Estimates, from a fitted model

Does anyone have the ML-estimated band gap of CdAl2Se2S2 handy?
It's 3.1 electron-volts.